## Bi4Rb2S7 (space group No. 2)
ML-r²SCAN + spin-orbit coupling results
valence-band spin-splitting coefficient α: 0.0000 eV Å

## ZrHfBa8Sb8 (space group No. 13)
ML-r²SCAN + spin-orbit coupling results
valence-band spin-splitting coefficient α: 0.0000 eV Å

## CaN2H4 (space group No. 141)
ML-r²SCAN + spin-orbit coupling results
valence-band spin-splitting coefficient α: 0.0000 eV Å

## TlSrPCl3F3 (space group No. 2)
ML-r²SCAN + spin-orbit coupling results
valence-band spin-splitting coefficient α: 0.0000 eV Å

## MgCs2Po2 (space group No. 72)
ML-r²SCAN + spin-orbit coupling results
valence-band spin-splitting coefficient α: 0.0000 eV Å

## K2Cd3Te4 (space group Pnma)
ML-r²SCAN + spin-orbit coupling results
valence-band spin-splitting coefficient α: 0.0000 eV Å

## MoHgO4 (space group No. 63)
ML-r²SCAN + spin-orbit coupling results
valence-band spin-splitting coefficient α: 0.0000 eV Å

## Cd2Li2Si2O7 (space group No. 162)
ML-r²SCAN + spin-orbit coupling results
valence-band spin-splitting coefficient α: 0.0000 eV Å